{"compound": "TiNi6Al5", "space_group": "Immm", "method": "ML-r2SCAN meta-GGA", "transport spin polarisation [%]": 3}
{"compound": "CePu4O10", "space_group": "I4/mmm", "method": "ML-PBEsol+U", "frequency of the most intense IR-active phonon [cm⁻¹]": 288}
{"compound": "Sr5Zn2Cu2Si2Sn", "space_group": "Fmm2", "method": "ML-r2SCAN meta-GGA", "interband ε2 at 0.5 eV": 20.2}
{"compound": "Zn4PSe2I", "space_group": "I-42m", "method": "ML-r2SCAN meta-GGA", "electron polaron binding energy [meV]": 14}
{"compound": "Tl2CuAuO2", "space_group": "F222", "method": "ML-r2SCAN+U shifted to the HSE06 gap", "n(589 nm)": 3.40}
{"compound": "CaNa3Al7", "space_group": "R-3c", "method": "ML-r2SCAN meta-GGA", "TD [K]": 427}
{"compound": "Mn3GaSbTe3Rh4", "space_group": "Cm", "method": "ML-r2SCAN meta-GGA", "square root of the mean-square Fermi velocity [×10⁵ m/s]": 3.91}
{"compound": "Sc3WO6(110) surface", "space_group": "Ia-3", "system": "from the bulk band edges", "method": "ML-r2SCAN+U", "electron affinity χ [eV]": 1.97}
{"compound": "Ho2SiB4SeO10", "space_group": "P-1", "method": "ML-r2SCAN meta-GGA", "F_vib including zero-point energy at 200 K [meV per atom]": 95.3}
{"compound": "InGaS3", "space_group": "Cmc21", "system": "Ga on In's site, in the growth that favours it most", "method": "ML-r2SCAN+rVV10 with HSE06 band edges", "remark": "further charges may be stable", "E_f(q = +2, EF = E_VBM) [eV]": 0.22}
{"compound": "LaMg2Ge2", "space_group": "I4/mmm", "method": "ML-r2SCAN meta-GGA", "density of states at the Fermi energy [per eV per atom]": 0.434}
{"compound": "Y6PdTe5", "space_group": "C2/m", "method": "ML-r2SCAN+rVV10", "E_coh [eV atom⁻¹]": 5.06}
{"compound": "Sc3Ag2NiGa3", "space_group": "P-62m", "method": "ML-r2SCAN meta-GGA", "reflectance at a wavelength of 550 nm [%]": 52.8}
{"compound": "Nd3Fe2Ga3O12", "space_group": "Ia-3d", "method": "ML-r2SCAN meta-GGA", "remark": "4f moments left out", "energy change from FM to the most stable non-FM ordering [meV per magnetic atom]": -8}
{"compound": "Zn3InPTe3", "space_group": "R3m", "system": "at 300 K", "method": "ML-r2SCAN meta-GGA", "frequency ω at which the normalized cumulative κL reaches 50% [cm⁻¹]": 37.2}
{"compound": "BaAgZnF6", "space_group": "C2", "method": "ML-HSE06 hybrid DFT", "optical index n": 1.519}
{"compound": "RbGaF4", "space_group": "Pnna", "method": "ML-r2SCAN+rVV10", "F_vib including zero-point energy at 1000 K [meV per atom]": -320}
{"compound": "Ca11AlP9", "space_group": "Iba2", "method": "ML-r2SCAN meta-GGA", "magnetic moment per atom [μB per atom]": 0.000}
{"compound": "Mg2SrPd3", "space_group": "P4/mmm", "method": "ML-r2SCAN meta-GGA", "interband ε2 at 0.75 eV": 36.0}
{"compound": "lanthanum aluminate (100) (Pm-3m)/Ba2PdF6(100) (Cmce) stack", "method": "ML-r2SCAN+rVV10 with HSE06 band edges", "Ec(film) - Ec(substrate) [eV]": 1.60}
{"compound": "RhVMoO6", "space_group": "P42nm", "system": "at 300 K", "method": "ML-r2SCAN+U", "frequency ω at which the normalized cumulative κL reaches 90% [cm⁻¹]": 217}
{"compound": "a-Se0.45Ba0.33As0.12Ag0.1", "method": "ML-r2SCAN+rVV10", "remark": "a learned potential made the glass", "average number of nearest neighbors per atom": 4.6}
{"compound": "Nb3NiP2", "space_group": "I4/mcm", "method": "ML-r2SCAN meta-GGA", "density [g/cm^3]": 7.64}
{"compound": "MgTiGa2B3", "space_group": "R-3m", "method": "ML-r2SCAN meta-GGA", "imaginary part of the dielectric constant at a wavelength of 633 nm": 22.0}
{"compound": "CaPt5P2", "space_group": "Immm", "method": "ML-r2SCAN meta-GGA", "elastic modulus [GPa]": 107}
{"compound": "Y2Ir3CuP4", "space_group": "P-4m2", "method": "ML-r2SCAN meta-GGA", "solar absorptance of an opaque sample [%]": 47.6}
{"compound": "SrCaGa2Si2", "space_group": "P63/mmc", "method": "ML-r2SCAN meta-GGA", "average interband contribution to Im(ε) in the 800–2500 nm range": 10.6}
{"compound": "Sc7Ta6Si7PdRh12", "space_group": "P42mc", "method": "ML-r2SCAN meta-GGA", "ħω_p,min [eV]": 1.10}
{"compound": "NiAg4OF7", "space_group": "P42/mcm", "method": "ML-r2SCAN meta-GGA", "reflectance at a wavelength of 550 nm [%]": 8.5}
{"compound": "Y3Sc3Al2Sb2S14", "space_group": "P-1", "method": "ML-r2SCAN meta-GGA", "volume [A^3/atom]": 22.9}
{"compound": "In3Bi15Te20S2", "space_group": "P21", "method": "ML-r2SCAN+rVV10 and r2SCAN", "polaron mass for holes [mₑ]": 0.55}
{"compound": "MgHfWO6", "space_group": "P42nm", "method": "ML-r2SCAN meta-GGA", "binding energy of the hole polaron [meV]": 295}